Surrogate-model predictions

| Formula | Method | Remark | Ideal work of separation [J m⁻²] |
|---|---|---|---|
| orthorhombic InGaN2(010) [wurtzite (10-10)]/orthorhombic BaI2(101) interface | estimated r2SCAN+rVV10 | - | 0.8 |
| H-phase Ti2AlN(0001)/cubic Fe(111) interface | estimated r2SCAN+rVV10 | - | 4.4 |
| C49 ZrSi2(001)/orthorhombic CuTe(001) interface | estimated r2SCAN+rVV10 | - | 0.6 |
| Pm-3m Ti3AlN(100) on Ibam SiSe2(010) | estimated r2SCAN+rVV10 | this method failed a lab check: work of separation | 2 |
| trigonal BaZnO2(01-12)/hexagonal InGaO3(11-20) interface | estimated r2SCAN+rVV10 | - | 1.8 |
| B1 NdTe(100)/rhombohedral Ba3Nb2O8(01-12) interface | estimated r2SCAN+rVV10 | this method failed a lab check: work of separation | 0.8 |
| P6/mmm YCu5(10-10) on Fm-3m NiSi2(111) | estimated r2SCAN+rVV10 | - | 2.7 |
| Ca(001) in contact with YB6(111) | estimated r2SCAN+rVV10 | this method has passed no lab check, and failed one on pairs that react | 1.5 |